Output of a DFT surrogate for possibly hypothetical materials (not simulated directly)

Crystal  Space group  System  Functional  Surface energy [J/m²]
ScCuSn(110)  F$\bar{4}$3m  -  ML-DFT-r2SCAN  1.56
W$_{3}$Rh(100)  Pm$\bar{3}$n  -  ML-DFT-r2SCAN  3.15
IrSn4  I41/a  (001) surface  ML-DFT-r2SCAN  0.64
GaFeO3  R3c  (01-12) surface  ML-DFT-r2SCAN  1.34
Na2Mn2Si2O7  P21/c  (011) surface  ML-r²SCAN+U  0.84
CaLa4Ga2  P42/mnm  (100) surface  ML-DFT-r2SCAN  0.79
ZrFeIn5  P4/mmm  (001) surface  ML-DFT-r2SCAN  0.84
Ti$_{6}$Rh$_{5}$Au(011)  Immm  -  ML-DFT-r2SCAN  1.99
K$_{3}$AmSb$_{2}$O$_{6}$(01$\bar{1}$1)  P$\bar{3}$m1  -  ML-DFT-r2SCAN  0.41
Ca2Mg16Zn  R3m  (21-31) surface  ML-DFT-r2SCAN  0.76
Si$_{7}$H$_{12}$(1$\bar{1}$0)  P$\bar{1}$  -  ML-r²SCAN+rVV10  0.11
Pb$_{2}$PtO$_{6}$(101)  Pnnm  -  ML-DFT-r2SCAN  0.95
Ta3SiSb  Cmcm  (100) surface  ML-DFT-r2SCAN  1.50
URuIr2  Pnnm  (001) surface  ML-DFT-r2SCAN  2.30
SnSb$_{2}$Te$_{4}$(0001)  P6$_{3}$mc  -  ML-r²SCAN+rVV10  0.16
AgSb$_{2}$AsSe$_{4}$(100)  I$\bar{4}$2m  -  ML-r²SCAN+rVV10  0.26
MoPtAg  Cmcm  (100) surface  ML-DFT-r2SCAN  1.63
PtSe(110)  P4$_{2}$/mmc  -  ML-DFT-r2SCAN  0.84
Pr2Mo3W3O21  C2/c  (40-1) surface  ML-DFT-r2SCAN  0.41
Sc3Fe4P4  Immm  (112) surface  ML-r²SCAN+rVV10  1.65
MgMnCr$_{4}$Se$_{8}$(100)  F$\bar{4}$3m  -  ML-r²SCAN+rVV10  0.77
SrBaMgP$_{2}$(011)  Cmc2$_{1}$  -  ML-r²SCAN+rVV10  0.83
Zn3Sn2Ge3Pt4  Ima2  (110) surface  ML-DFT-r2SCAN  0.88
double perovskite Ca$_{2}$FeIrO$_{6}$(11$\bar{3}$)  -  -  ML-r²SCAN+U  1.39